Surrogate-model predictions

ML-estimated HSE06 predicts that substitutional Ti on the Hf site and the Br-on-O substitution on neighbouring sites in baddeleyite-type HfO2 has a binding energy associated with Br_O(+1) + Ti_Hf(-1) → Br_O–Ti_Hf(0) of 0.97 eV.

estimated HSE06 predicts that one Al atom in place of a host C atom as a nearest neighbour of the Li interstitial in diamond (remark: shallow levels aren't counted) has a transition level above valence band (+1/0) of 0.29 eV.

surrogate HSE06 predicts that a Mg atom occupying a Si site next to a N atom at an interstitial site in HfSiO4 (I41/amd) has a binding energy (positive if they attract) (Mg_Si(-1) + N_i(+2) → Mg_Si–N_i(+1)) of 3.02 eV.

surrogate HSE06 gives a complex of one La atom in place of a host Si atom and one Sn atom in place of a host Si atom at nearest-neighbour separation in beta-Si3N4 (P63/m) a charge-neutral pair binding energy of 0.17 eV.

ML-estimated r2SCAN predicts that platinum migration by the interstitial mechanism in CdTe (F-43m) (zinc-blende, charge +1) has an activation energy for migration of 0.47 eV.

estimated HSE06 predicts that the first-neighbour pair formed by N substituting for C and Sn at a site normally held by Si in 4H-SiC has a binding energy when E_F lies at mid-gap of 0.15 eV.

ML-predicted HSE06 gives a complex of P on the Si sublattice and Na substituting for Si at nearest-neighbour separation in quartz (SiO2) (P3221) (remark: shallow levels aren't counted) an energy of the -1/-2 transition above the valence band top of 3.31 eV.

surrogate r2SCAN gives interstitial As diffusion in BeO (P63mc) (wurtzite, charge +1) a migration barrier of 1.08 eV.

estimated HSE06 gives the Na_Zr-Ta_Hf complex in Hf0.5Zr0.5O2 in hafnia's polar orthorhombic form, with Hf and Zr in alternate (001) planes (remark: shallow levels aren't counted) a 0/-2 charge-state transition energy above the VBM of 1.45 eV.

ML-predicted HSE06 gives the nearest-neighbour configuration of the W_In substitutional defect and the Be interstitial in bixbyite In2O3 a binding energy with pair and constituents neutral of -0.53 eV.

ML-predicted HSE06 predicts that Al on O's site next to interstitial Co in alpha-Al2O3 (R-3c) has a binding energy (positive if they attract) (Al_O(+3) + Co_i(+1) → Al_O–Co_i(+4)) of -0.04 eV.

estimated HSE06 gives substitutional chlorine on the oxygen sublattice paired with potassium replacing a scandium atom in cubic Sc2O3 (remark: shallow levels aren't counted) a ε(+3/+2) referenced to the valence band edge of 0.31 eV.

ML-estimated HSE06 gives Na occupying one Ti site immediately neighbouring Sn occupying one Ti site in rutile TiO2 (remark: shallow levels aren't counted) a transition level for 0/-1 relative to the VBM of 0.33 eV.

ML-estimated r2SCAN gives the +2 state of Ag on interstitial sites in Si2N2O (Cmc21) (orthorhombic) a migration barrier of 0.43 eV.

estimated HSE06 gives a nearest-neighbor pair of substitutional indium on the gallium sublattice and an Ag_Ga substitution in zinc-blende GaP a complex binding energy for total charge -2 of -0.01 eV.

surrogate HSE06 predicts that the Nb_Mg–V_Mg complex carrying total charge -2 in rock-salt MgO has a kinetic barrier to long-range diffusion of 2.68 eV.